Estimates for ideal, clean interfaces

CuAlS<sub>2</sub> (110) on t-HfO<sub>2</sub> (100); ML-estimated r²SCAN+rVV10; work of interfacial separation: 1.88 J/m^2
Ti<sub>2</sub>N (110) on Hf<sub>5</sub>Te<sub>4</sub> (110); ML-estimated r²SCAN+rVV10; work of interfacial separation: 2.19 J/m^2
Ni<sub>3</sub>B (010) on AlB<sub>2</sub> (10-11); ML-estimated r²SCAN+rVV10; work of interfacial separation: 4.84 J/m^2
NbIr (101) on FeNi (101); ML-estimated r²SCAN+rVV10; work of interfacial separation: 4.42 J/m^2
WC (10-10) on Ta<sub>2</sub>N (0001); ML-estimated r²SCAN+rVV10; work of interfacial separation: 6.35 J/m^2
Im-3m Li(100) on P42/mnm Ti2N(111); ML-estimated r²SCAN+rVV10; work of interfacial separation: 1.66 J/m^2
Pt<sub>2</sub>Ge (10-10) on Ca<sub>3</sub>SnO (100); ML-estimated r²SCAN+rVV10 (remark: this method failed a lab check: work of separation); work of interfacial separation: 1.75 J/m^2
P-43n Ag3PO4(110) on I4/mcm SrS2(112); ML-estimated r²SCAN+rVV10; work of interfacial separation: 1.34 J/m^2
Ti (10-10) on Mg<sub>2</sub>V<sub>2</sub>O<sub>7</sub> (001); ML-estimated r²SCAN+rVV10 (remark: this method failed a lab check: work of separation); work of interfacial separation: 2.29 J/m^2
Mg<sub>2</sub>Si (111) on PdS<sub>2</sub> (001); ML-estimated r²SCAN+rVV10; work of interfacial separation: 0.66 J/m^2
PdS<sub>2</sub> (001) on FeS<sub>2</sub> (100); ML-estimated r²SCAN+rVV10; work of interfacial separation: 0.6 J/m^2
P6/mmm HfB2(0001) on Fm-3m ZrN(100); ML-estimated r²SCAN+rVV10; work of interfacial separation: 3.19 J/m^2
Ca<sub>2</sub>AsI (0001) on Al<sub>4</sub>C<sub>3</sub> (0001); ML-estimated r²SCAN+rVV10; work of interfacial separation: 0.22 J/m^2
Fm-3m Pb(100) on I-42d CuGaS2(101); ML-estimated r²SCAN+rVV10 (remark: this method failed a lab check: work of separation); work of interfacial separation: 0.61 J/m^2
VB<sub>2</sub> (10-11) on BiTi<sub>8</sub>O<sub>7</sub> (010); ML-estimated r²SCAN+rVV10; work of interfacial separation: 2.51 J/m^2
Ni (111) deposited on rock salt-type ZrC (001); ML-estimated r²SCAN+rVV10 (remark: this method has passed no lab check, and failed one on pairs that react); work of separation (WoS): 3.15 J/m^2